Properties predicted by machine learning (not calculations):

| Formula | Theory | Remark | Gravimetric density [g/cc] |
|---|---|---|---|
| a-YAsTeSe (atomic ratio Y:As:Te:Se = 37:6:24:33) | ML-r2SCAN+rVV10 | a learned potential made the glass | 5.3 |
| amorphous Al65Mg18Si10Ca7 oxide | ML-r2SCAN+rVV10 | a learned potential made the glass | 3.0 |
| a-Zn–Sn–Si–O (16.3 at.% Zn, 11.6 at.% Sn, 10.9 at.% Si and 61.2 at.% O) | ML-r2SCAN+rVV10 | a learned potential made the glass | 4.9 |
| amorphous Ti83Nb17 oxide | ML-r2SCAN+rVV10 | a learned potential made the glass | 4.1 |
| amorphous Co41Sc38Al21 oxide | ML-r2SCAN+rVV10 | a learned potential made the glass | 4.3 |
| amorphous B92Si8 oxide | ML-r2SCAN+rVV10 | a learned potential made the glass | 2.0 |
| a-La–Te–Al–O (18.8 at.% La, 15.5 at.% Te, 2.6 at.% Al and 63.1 at.% O) | ML-r2SCAN+rVV10 | a learned potential made the glass | 5.7 |
| a-Si–Al–W–B–O–N (24.7 at.% Si, 5.7 at.% Al, 2.5 at.% W, 2.9 at.% B, 53.3 at.% O and 10.9 at.% N) | ML-r2SCAN+rVV10 | a learned potential made the glass | 2.8 |
| amorphous Mg94Zr6 oxide | ML-r2SCAN+rVV10 | a learned potential made the glass | 3.1 |
| amorphous Nb52Al28Si20 oxide | ML-r2SCAN+rVV10 | a learned potential made the glass | 3.6 |
| a-Al–La–O–N (23.6 at.% Al, 21.8 at.% La, 27.3 at.% O and 27.3 at.% N) | ML-r2SCAN+rVV10 | a learned potential made the glass | 5.0 |
| a-Al–Zr–Si–O–N (26.9 at.% Al, 7.4 at.% Zr, 7 at.% Si, 37.5 at.% O and 21.1 at.% N) | ML-r2SCAN+rVV10 | a learned potential made the glass | 3.6 |